Surrogate-model predictions

monoclinic HfO2, Nb_Hf substitution next to substitutional niobium on the hafnium sublattice / ML-estimated HSE06 / binding energy (positive if they attract) (Nb_Hf(-1) + Nb_Hf(-1) → Nb_Hf–Nb_Hf(-2)): -0.09 eV